Properties predicted by machine learning for known or invented materials:

compound, theory, remark, Young modulus [GPa]
"a-Ba–Nb–O (23.1 at.% Ba, 15.4 at.% Nb and 61.5 at.% O)", ML-r2SCAN+rVV10, a learned potential made the glass, 44.1
"a-In–Sn–Ge–O (22.2 at.% In, 12.2 at.% Sn, 2.6 at.% Ge and 63 at.% O)", ML-r2SCAN+rVV10, a learned potential made the glass, 112
a-GaNbTe (atomic ratio Ga:Nb:Te = 57:23:20), ML-r2SCAN+rVV10, a learned potential made the glass, 72
amorphous Si86Ti8Fe6 oxynitride with 35% N, ML-r2SCAN+rVV10, a learned potential made the glass, 125